| formula | symmetry | system | functional | remark | result |
|---|---|---|---|---|---|
| TiZn₃ contact on Si(111) | - | - | ML-r2SCAN | - | interface energy 0.6 J/m² |
| SnO₂(101) covered by In(110) | - | - | ML-r2SCAN+rVV10 | this method failed a lab check | work of separation 1.4 J/m² |
| PbSnO₃/BaTiO₃ heterostructure (substrate: LaScO₃(001)) | - | - | an ML model of a dielectric-dependent hybrid+SOC | this method failed a lab check | electron barrier from the first layer into the second -0.2 eV |
| Bi₁₂BaO₁₉ | No. 186 | - | ML-r2SCAN | - | mean lattice thermal conductivity with one isotope of each element at 300 K by the Boltzmann equation in r2SCAN 0.8 W/(m K) |
| MgCa₃₅Te₈Se₂₈ | No. 87 | - | ML-HSE06 | - | electronic permittivity 5.3 |
| GaSrPO | No. 186 | for T = 300 K | ML-r2SCAN | - | isotopically pure lattice thermal conductivity 11 W/(m K) |
| SrCaSi | F-43m | La on Ca's site | an ML model of the study of a defect (r2SCAN, against HSE06's band edges) | further charges may be stable | defect's formation energy in mid-gap, under the growth that favours it 0.0 eV |
| NbSc₉LaN₄ | No. 99 | - | ML-PBEsol | - | bulk modulus 98 GPa |
| (211) NiMo₃ surface | No. 223 | - | ML-r2SCAN | - | work function 4.3 eV |
| Ge₂₀H₁₄N₄O₄ | No. 2 | - | ML-r2SCAN+rVV10 | - | hole mass 1.2 m_e |
| NiCa₂Sr | No. 63 | Ca and Ni on each other's sites, charge: 0 | ML-r2SCAN | - | energy to exchange two nearby atoms 1.9 eV |
| non-crystalline Ge₂₆As₃₀Te₈Se₃₆ (at.%) | - | - | ML-r2SCAN+rVV10 | a learned potential made the glass | density 4.7 g/cm³ |
| In₀.₁₈₇₅Al₀.₆₈₇₅Ga₀.₁₂₅As₀.₇₅Sb₀.₂₅/In₀.₅Ga₀.₅As₀.₉₃₇₅P₀.₀₆₂₅ heterostructure (substrate: InP(110)) | - | - | ML-HSE06+SOC | this method failed a lab check | hole barrier from the first layer into the second 0.0 eV |
| In₀.₁₈₇₅Al₀.₃₇₅Ga₀.₄₃₇₅As/InₓGa₁₋ₓAs (x = 0.75) heterostructure (substrate: GaSb(001)) | - | - | ML-HSE06+SOC | this method failed a lab check | electron barrier from the first layer into the second -0.5 eV |
| non-crystalline As₁₇Te₃₃Se₅₀ (at.%) | - | - | ML-r2SCAN+D3 | a learned potential made the glass | estimated gap without tail states 1.2 eV |
| ZrCr₂ contact on SiGe(110) | - | - | ML-r2SCAN with HSE06 band edges | this method failed a lab check | electron barrier 0.6 eV |
| (0001) Sc₁₀Zr₇N₂ surface | No. 187 | - | ML-r2SCAN | - | surface energy 1.5 J/m2 |
| Rh₂Pd₆NiMn₃ | No. 156 | - | ML-r2SCAN | - | estimated band gap 0.0 eV |
| HfLuLi₂N₃ | No. 160 | - | ML-r2SCAN | - | energy of formation -1.5 eV/atom |
| SrSiB₂O₆ | No. 148 | B hopping between interstitial positions, ion charge: 2, path: the easiest | ML-r2SCAN on a learned potential's paths | - | migration barrier 0.9 eV |
| ZrB₂(112̄0) covered by hexagonal GaN(112̄0), coincidence cell 2 | - | - | ML-r2SCAN+rVV10 | this method failed a lab check | work of separation 2.9 J/m² |
| ordered BeSnAs₁.₅P₀.₅ | No. 5 | - | ML-r2SCANh | - | energy of formation -0.3 eV/atom |
| Hf2TaN | P63/mmc | (0001) surface | ML-r2SCAN | - | adsorption energy of H by r2SCAN -1.5 eV |
| ZnAl₄Th₃Y | No. 42 | - | ML-r2SCAN+rVV10 | - | energy of formation -0.4 eV/atom |
| Rh₂Ti₅C₃ | No. 166 | Rh and Ti on each other's sites, charge: 0 | ML-r2SCAN | - | energy to exchange two nearby atoms 2.5 eV |
| (100) Ag₄Sb₃PRu₄O₂₀ surface | No. 2 | - | ML-r2SCAN+U | - | ionization energy 5.8 eV |
| MoTi₃N₅ | No. 11 | - | ML-r2SCAN | - | energy of formation -1.4 eV/atom |
| BeMgC | No. 129 | - | ML-r2SCAN+rVV10 | - | estimated band gap 1.6 eV |
| NdPO4 | I41/amd | Co on Nd's site | ML-HSE06 | further charges may be stable; 4f levels left out | transition level above valence band (+1/0) 0.0 eV |
| Al₄Ce₃Si₆ | No. 164 | Al and Si on each other's sites, charge: 0 | ML-r2SCAN | - | energy to exchange two nearby atoms 1.0 eV |
| InRbSe₂ | No. 61 | Br_Se defect, in the growth limit that most favours this defect | ML-r2SCAN+rVV10 with HSE06 band edges | further charges may be stable | formation energy with Fermi level in mid gap 0.5 eV |
| amorphous Si64La36 oxynitride with 41% N | - | - | ML-r2SCAN+rVV10 | a learned potential made the glass | density 4.4 g/cm³ |